crystal & symmetry & case & method & result \\
\hline
Ba3In2Te4 & P-3m1 & neutral In vacancy & ML-r2SCAN+rVV10 & change in total supercell magnetisation on introducing a vacancy 0.006 μ_B \\
Zn4P6ON12 & I-43m & (100) surface, from the bulk band edges & ML-HSE & E$_{vac}$ − E$_{CBM}$ 2.83 eV \\
Ni4SnGeN2 & P-6m2 & - & ML-r²SCAN & σ$_{abs}$/V for a small spherical nanoparticle in water at λ = 400–700 nm 15.6 μm²/μm³ \\
Sn3GeS8 & P21/c & - & ML-DD-r2SCANH with spin-orbit coupling & offset of the lowest direct gap above the band gap computed with DD-r²SCANH 0.049 eV \\